Machine-learning estimates, not calculations

When hexagonal Ti(10$\bar{1}$0)/cubic NiSi$_{2}$(110) is calculated with ML-estimated r2SCAN+rVV10, the work of separation per unit area is 3.84 J/m^2. When a Pd(001)/B-terminated Ta$_{2}$B(001) stack is calculated with ML-estimated r2SCAN+rVV10 (remark: this method has passed no lab check, and failed one on pairs that react), the interface separation energy is 4.6 J/m^2. When orthorhombic CrB(010)/cubic PtAs$_{2}$(100) is calculated with ML-estimated r2SCAN+rVV10 (remark: this method failed a lab check: work of separation), the work of separation per unit area is 3.02 J/m^2. When Cmc21 WP2(111) on P-3m1 TiTe2(0001) is calculated with ML-estimated r2SCAN+rVV10, the work of separation per unit area is 0.61 J/m^2. When orthorhombic V$_{2}$C(110)/tetragonal FeNi(101) is calculated with ML-estimated r2SCAN+rVV10, the work of separation per unit area is 4.16 J/m^2. We ran ML-estimated r2SCAN+rVV10 on tetragonal In(110)/tetragonal NbGa$_{3}$(101) and found that its work of separation per unit area is 2.01 J/m^2. We ran ML-estimated r2SCAN+rVV10 on cubic Cu$_{3}$TaS$_{4}$(110)/tetragonal Si$_{3}$Ge(112) [diamond structure (110)] and found that its work of separation per unit area is 1.17 J/m^2. When cubic Co$_{2}$MnAl(100)/orthorhombic ZnSb(100) is calculated with ML-estimated r2SCAN+rVV10 (remark: this method failed a lab check: work of separation), the work of separation per unit area is 2.31 J/m^2. We ran ML-estimated r2SCAN+rVV10 on P6/mmm CoSn(20-21) on R-3m HgIn(10-14) and found that its work of separation per unit area is 1.77 J/m^2. We ran ML-estimated r2SCAN+rVV10 on Pnma IrSi(010) on I4/mcm Fe2B(101) and found that its work of separation per unit area is 3.82 J/m^2. When tetragonal CaHBr(001)/tetragonal Ga$_{2}$AsP(100) [zincblende (110)] is calculated with ML-estimated r2SCAN+rVV10, the work of separation per unit area is 0.24 J/m^2. We ran ML-estimated r2SCAN+rVV10 on rhombohedral NiS(10$\bar{1}$1)/rhombohedral CaPdF$_{6}$(11$\bar{2}$0) (remark: this method failed a lab check: work of separation) and found that its work of separation per unit area is 0.86 J/m^2.